Estimates, from a fitted model

compound | ML-estimated Debye temperature [K]
Y4Ge0.59Sn0.41Te4, 240
Li2CuAsI7, 130
HoTa₁₃, 250
Pb₁.₉₇Si₀.₀₃Au, 120
MnSn₃ (space group #194), 230
HgSn2I, 130
Pt₃.₈Ag₀.₂S, 200
La3Zn11Sb2Pt6, 250
TmGe₆Au₆, 190
CrSbOs, 330
SbTa (space group #229), 270
Fe₁.₂₉Rh₀.₇₁, 370
CeSi2IrRh4, 310
BiVTe₂O₈, 290
Mg₂Pd, 300
TiGeTe₃, 190
SrPt₃Si, 230
ErCu₁.₄Ga₁₀.₆, 300
BaPd₁₃, 260
Nb₃Ga₀.₇Sn₀.₃ (space group #223), 280
SiAg₂Se₃, 180
TaPbO₂, 220
Ba₂FeSbO₆, 450
ZrPdZn, 270